- La6MnSi9IrRh8 (space group I-43m): ML-r2SCAN bulk elastic modulus 133 GPa
- a-SiO2/a-HfO2 interface with B–Sc oxide interlayer (cation ratio 50:50): ML-r2SCAN (remark: a learned potential made the glass; this method failed a lab check; the HfO2 is largely crystalline) ΔV_th -0.173 V
- junction between Ga0.375Al0.625N and In0.125Al0.4375Ga0.4375N, pseudomorphic on Al0.1875Ga0.8125N(10−10): ML-HSE06 + spin-orbit coupling (remark: this method failed a lab check) valence-band offset (Al0.625Ga0.375N minus In0.125Al0.4375Ga0.4375N) -0.26 eV
- ordered Hf0.75Zr0.25As (space group P3m1): ML-r2SCAN+rVV10 modulus of rigidity 76 GPa
- GaY4GeTe2 (space group P2/m), neutral tellurium vacancy defect, Te-rich: ML-r2SCAN+rVV10 E_f 4.30 eV
- intermetallic CuCd2 (space group P4/mmm), (001)-oriented surface: ML-r2SCAN vacuum work function 3.87 eV
- VN(100)/1L PtSe2 junction: ML-r2SCAN+rVV10 unrelaxed work of separation W_sep 0.81 J/m^2
- Sc2YN3 (space group P4/nmm), (001) surface: ML-r2SCAN vacuum work function 3.02 eV
- junction between NaSb0.5Ta0.5O3 and BiAlO3, pseudomorphic on PrScO3(001): an ML model of a dielectric-dependent hybrid + spin-orbit coupling (remark: this method failed a lab check) valence-band offset (NaTa0.5Sb0.5O3 minus BiAlO3) -0.93 eV
- junction between AlP and In0.125Al0.3125Ga0.5625As0.875Sb0.125, pseudomorphic on GaAs(001): ML-HSE06 + spin-orbit coupling (remark: this method failed a lab check) conduction-band offset (In0.125Al0.3125Ga0.5625As0.875Sb0.125 minus AlP) 0.51 eV
- Bi2MnFeO6 (bismuth manganese iron oxide) (space group P-42m): ML-PBEsol+U (remark: without LO-TO splitting) top zone-centre optical mode 645 cm⁻¹
- Ba2CoZnO6 (barium cobalt zinc oxide) (space group P1), at 300 K: ML-r2SCAN+U isotopically pure lattice thermal conductivity 2.33 W/(m·K)